Estimated by a model fitted to DFT

[ML-predicted HSE06 hybrid DFT] C-type yttrium(III) oxide, defect pair of a vanadium interstitial defect and interstitial O: binding energy (Fermi energy at the conduction band edge, isolated defects minus complex) = -0.18 eV
[estimated HSE06 hybrid DFT] monoclinic hafnium dioxide (space group No. 14), F–Li complex (Fᵢ–Li_Hf): binding energy ((Li_Hf–Fᵢ)⁻¹ formed from Li_Hf⁻¹ + Fᵢ⁰, isolated defects minus complex) = 1.65 eV
[surrogate HSE06 hybrid DFT] alpha-Al2O3 (space group R-3c), interstitial Li next to interstitial Mn: binding energy ((Liᵢ–Mnᵢ)⁰ formed from Liᵢ⁺¹ + Mnᵢ⁻¹, isolated defects minus complex) = 1.16 eV
[ML-predicted HSE06 hybrid DFT] α-quartz SiO2 (space group P3221), Cu on Si's site next to a vacancy of O: binding energy ((Cu_Si–v_O)⁻² formed from Cu_Si⁻² + v_O⁰, isolated defects minus complex) = 2.71 eV
[ML-HSE06 hybrid DFT] diamond-cubic germanium, H–Te complex (Hᵢ–Te_Ge): binding energy ((Te_Ge–Hᵢ)⁺¹ formed from Te_Ge⁺² + Hᵢ⁻¹, isolated defects minus complex) = 1.3 eV
[surrogate HSE06 hybrid DFT] 4H-carborundum, Ta–Sc complex (Ta_C–Sc_Si): binding energy (neutral pair from neutral constituents, isolated defects minus complex) = 3.18 eV
[ML-HSE06 hybrid DFT] 2H-tungsten(IV) selenide, S–As complex (S_Se–As_W): binding energy ((As_W–S_Se)⁺¹ formed from As_W⁺¹ + S_Se⁰, isolated defects minus complex) = -0.09 eV
[surrogate HSE06 hybrid DFT] h-boron nitride (space group No. 194), Na–Nb complex (Naᵢ–Nb_B): binding energy ((Nb_B–Naᵢ)⁰ formed from Nb_B⁻¹ + Naᵢ⁺¹, isolated defects minus complex) = 2.39 eV
[estimated HSE06 hybrid DFT] α-quartz germanium oxide (space group No. 152), H–Mo complex (Hᵢ–Mo_Ge): binding energy ((Mo_Ge–Hᵢ)⁻¹ formed from Mo_Ge⁰ + Hᵢ⁻¹, isolated defects minus complex) = 0.94 eV
[ML-predicted HSE06 hybrid DFT] diamond cubic elemental silicon (space group No. 227), Ga–F complex (Ga_Si–F_Si): binding energy (neutral pair from neutral constituents, isolated defects minus complex) = 2.18 eV
[estimated HSE06 hybrid DFT] bixbyite indium sesquioxide, W–W complex (W_In–W_In): binding energy ((W_In–W_In)⁺⁴ formed from W_In⁺³ + W_In⁺³ + 2 e⁻, isolated defects minus complex) = -0.97 eV
[ML-HSE06 hybrid DFT] wurtzite gallium(III) nitride, Ga–O complex (Gaᵢ–O_N): binding energy (neutral pair from neutral constituents, isolated defects minus complex) = 0.82 eV
[ML-estimated HSE06 hybrid DFT] CuAu-I ordered InGaAs₂, Zn–La complex (Zn_Ga–La_Ga), alloy with ordered site occupancy: binding energy ((La_Ga–Zn_Ga)⁰ formed from La_Ga⁰ + Zn_Ga⁻¹ + h⁺, isolated defects minus complex) = 0.11 eV
[estimated HSE06 hybrid DFT] wurtzite aluminium nitride (space group No. 186), Li–vacancy complex (Liᵢ–v_Al): binding energy ((v_Al–Liᵢ)⁻² formed from v_Al⁻³ + Liᵢ⁺¹, isolated defects minus complex) = 3.89 eV
[ML-HSE06 hybrid DFT] monoclinic ZrO2 (space group P21/c), interstitial Cu next to interstitial F: binding energy (Fermi energy at mid-gap, isolated defects minus complex) = 0.6 eV
[surrogate HSE06 hybrid DFT] zinc-blende AlAs (space group F-43m), Be on Al's site next to Zn on Al's site: binding energy (neutral pair from neutral constituents, isolated defects minus complex) = -0.37 eV
[ML-predicted HSE06 hybrid DFT] A-type lanthanum(III) oxide, O–Be complex (Oᵢ–Beᵢ): binding energy ((Beᵢ–Oᵢ)⁻² formed from Beᵢ⁰ + Oᵢ⁻², isolated defects minus complex) = 0.49 eV
[ML-estimated HSE06 hybrid DFT] HfZrO4 (space group Pc), C on O's site next to P on Hf's site, an ordered alloy: binding energy ((C_O–P_Hf)⁺⁷ formed from C_O⁺⁶ + P_Hf⁺¹, isolated defects minus complex) = 1.09 eV
[surrogate HSE06 hybrid DFT] cuprite dicopper oxide, C–Ta complex (Cᵢ–Ta_Cu): binding energy (neutral pair from neutral constituents, isolated defects minus complex) = 2.92 eV
[ML-estimated HSE06 hybrid DFT] 2H-tungsten disulphide, vacancy–Y complex (v_S–Y_W): binding energy (neutral pair from neutral constituents, isolated defects minus complex) = 1.01 eV
[surrogate HSE06 hybrid DFT] anatase titania, Ca–Ca complex (Ca_Ti–Ca_Ti): binding energy ((Ca_Ti–Ca_Ti)⁺¹ formed from Ca_Ti⁰ + Ca_Ti⁺¹, isolated defects minus complex) = 0.61 eV
[estimated HSE06 hybrid DFT] 2H-molybdenum(IV) sulfide (space group No. 194), O–Mn complex (Oᵢ–Mn_Mo): binding energy (neutral pair from neutral constituents, isolated defects minus complex) = 0.19 eV
[ML-estimated HSE06 hybrid DFT] cubic diamond (carbon), Sn–Cl complex (Sn_C–Cl_C): binding energy ((Cl_C–Sn_C)⁻¹ formed from Cl_C⁻¹ + Sn_C⁰, isolated defects minus complex) = 2.49 eV
[ML-predicted HSE06 hybrid DFT] wurtzite ZnO (space group P63mc), Ag on Zn's site next to I on O's site: binding energy ((Ag_Zn–I_O)⁰ formed from Ag_Zn⁻¹ + I_O⁺¹, isolated defects minus complex) = 0.9 eV
[surrogate HSE06 hybrid DFT] hafnon (hafnium orthosilicate), Ni–Mg complex (Niᵢ–Mg_Si): binding energy ((Mg_Si–Niᵢ)⁺² formed from Mg_Si⁰ + Niᵢ⁺², isolated defects minus complex) = 2.2 eV
[ML-predicted HSE06 hybrid DFT] magnesia (space group No. 225), Fe–Se complex (Feᵢ–Se_O): binding energy ((Se_O–Feᵢ)⁰ formed from Se_O⁰ + Feᵢ⁰, isolated defects minus complex) = 0.37 eV
[estimated HSE06 hybrid DFT] monoclinic gallia, Li–P complex (Liᵢ–P_Ga): binding energy (Fermi energy at the conduction band edge, isolated defects minus complex) = 0.38 eV
[estimated HSE06 hybrid DFT] cubic gallium(III) arsenide, F–Be complex (Fᵢ–Be_Ga): binding energy ((Be_Ga–Fᵢ)⁰ formed from Be_Ga⁻¹ + Fᵢ⁺¹, isolated defects minus complex) = 0.7 eV
[ML-predicted HSE06 hybrid DFT] rutile SnO2 (space group P42/mnm), As on O's site next to Y on Sn's site: binding energy ((As_O–Y_Sn)⁺⁵ formed from As_O⁺⁵ + Y_Sn⁰, isolated defects minus complex) = 2.54 eV
[ML-HSE06 hybrid DFT] zinc blende SiGe, vacancy–Li complex (v_Ge–Li_Ge), alloy with ordered site occupancy: binding energy ((Li_Ge–v_Ge)⁻² formed from Li_Ge⁻¹ + v_Ge⁻¹, isolated defects minus complex) = 1.25 eV
[ML-HSE06 hybrid DFT] c-boron monoarsenide, N–Sb complex (Nᵢ–Sb_B): binding energy ((Sb_B–Nᵢ)⁺¹ formed from Sb_B⁺² + Nᵢ⁻¹, isolated defects minus complex) = 1.36 eV
[ML-HSE06 hybrid DFT] zirconium orthosilicate (space group No. 141), Re–Ge complex (Re_Zr–Ge_Si): binding energy ((Ge_Si–Re_Zr)⁺¹ formed from Ge_Si⁰ + Re_Zr⁺¹, isolated defects minus complex) = 0.11 eV